# Approximate values from a learned model for possibly hypothetical materials (not calculations)

Formula & Space group & System & Theory & Remark & Result \\
\hline
Ni(SCN)$_2$ & #15 & nitrogen interstitial (N$_{i}$) & ML-DFT-HSE06 & further charges may be stable & acceptor ionization energy (0/-) 1.7 eV \\
Hf$_2$SiO$_6$ & #2 & neutral vacancy on the oxygen sublattice (V$_{O}$), O-rich & ML-DFT-r2SCAN & - & defect formation energy 5.8 eV \\
Pt$_2$Ga$_3$/Ga$_2$AsP(001) contact & - & - & ML-DFT-r2SCAN & - & interface energy 0.9 J/m^2 \\
AcSb$_2$S & #63 & neutral vacancy on the antimony sublattice (V$_{Sb}$), Sb-rich & ML-DFT-r2SCAN & - & defect formation energy 0.4 eV \\
cubic Pd$_3$Sn(110)/β-BaCu$_4$S$_3$(010) & - & - & ML-r2SCAN+rVV10 with HSE06 band edges & this method failed a lab check & φ$_{Bn}$ 0.1 eV \\
ZnBe2Te3 & P63/mmc & - & ML-r2SCAN+rVV10 & - & G-modulus 25 GPa \\
a-Si–La–Al–O–N (25 at.% Si, 8.2 at.% La, 2.5 at.% Al, 60.4 at.% O and 3.9 at.% N) & - & - & ML-DFT-r2SCAN & a learned potential made the glass & predicted electronic gap counting tail states 3.9 eV \\
Sr$_2$In$_{10}$Cu$_{23}$Si$_3$ & #38 & - & ML-DFT-r2SCAN & - & heat of formation -0.1 eV per atom \\
C$_4$H$_{12}$F$_2$Ga$_2$N$_2$O$_8$As$_2$ & #2 & - & ML-r2SCAN+rVV10 & - & CBM effective mass 0.7 m0 \\
stack of two LaAgP2Se6 monolayers & - & - & ML-r2SCAN+rVV10 & this method failed a lab check & interfacial work of separation 0.26 J/m^2 \\
Nb$_2$O$_5$(110)–Ni(111) interface & - & - & ML-r2SCAN+rVV10 & this method failed a lab check & ideal work of separation (W$_{sep}$) 1.3 J/m^2 \\
Be3Ir on amorphous HfO2 & - & - & ML-DFT-r2SCAN & a learned potential made the glass; this method failed a lab check & effective workfunction Φ$_{eff}$ 3.6 eV \\
a-AgAsSe (atomic ratio Ag:As:Se = 4:10:86) & - & - & ML-r2SCAN+rVV10 & a learned potential made the glass & density ρ 4.5 g/cm3 \\
Au & - & Ni as a dilute alloying solute & ML-DFT-r2SCAN & - & heat of solution ΔH$_{sol}$ from the pure element 0.5 eV \\
amorphous SiO$_2$–HfO$_2$ dielectric stack incorporating a layer of Cs–Y–O with cation fractions of 50% Cs and 50% Y & - & - & ML-DFT-r2SCAN & a learned potential made the glass; this method failed a lab check; the HfO2 is largely crystalline & change in threshold voltage -1.21 V \\
Cd2Bi6TeSe10 & C2/m & - & ML-r2SCAN+rVV10 & - & heat of formation -0.5 eV per atom \\
InGaO$_3$ & #148 & nitrogen substitutional on oxygen (N$_{O}$) & ML-DFT-HSE06 & further charges may be stable & acceptor ionization energy (0/-) 2.2 eV \\
a-Bi–Ba–O (29.4 at.% Bi, 13.2 at.% Ba and 57.4 at.% O) & - & - & ML-r2SCAN+rVV10 & a learned potential made the glass & formation energy E$_f$ -1.7 eV per atom \\
1L ZrSe$_2$ contacted by CuZn(110) & - & - & ML-r2SCAN+rVV10 with HSE06 band edges & this method failed a lab check & φ$_{Bn}$ 0.2 eV \\
C$_5$H$_7$N$_3$O$_4$ & #2 & - & ML-r2SCAN+rVV10 & without LO-TO splitting & highest phonon wavenumber at q = 0 (without LO–TO splitting) 3459 cm-1 \\
NaBO$_2$ & #122 & - & ML-DFT-r2SCAN & - & total (electronic + ionic) dielectric constant 8 \\
Rb$_2$RhF$_6$ & #164 & - & ML-DFT-r2SCAN & - & heat of formation -2.5 eV per atom \\
La$_2$Bi$_3$RhBr$_2$O$_8$ & #15 & - & ML-DFT-r2SCAN & - & G-modulus 30 GPa \\
BaPo(BO3)2 & R-3 & - & ML-DFT-r2SCAN & without LO-TO splitting & highest phonon wavenumber at q = 0 (without LO–TO splitting) 1271 cm-1 \\